Surrogate-model predictions

| Formula | Space group | System | Method | Result |
|---|---|---|---|---|
| CaF2 | Fm-3m | complex of arsenic substituting for calcium and sodium replacing a calcium atom | ML-predicted HSE06 | binding energy (positive if they attract) (As_Ca(-3) + Na_Ca(-1) → As_Ca–Na_Ca(-4)) -0.89 eV |
| monoclinic HfO2 | P21/c | Ti-on-Hf substitution with the Nb-on-Hf substitution as its nearest neighbour | surrogate HSE06 | association energy for Nb_Hf(+1) + Ti_Hf(+1) → Nb_Hf–Ti_Hf(+2) -0.1 eV |